tetragonal In2Mg2Na in P-421m, #113 | ML-DFT-r2SCAN | imaginary part of the interband dielectric function at 0.5 eV 50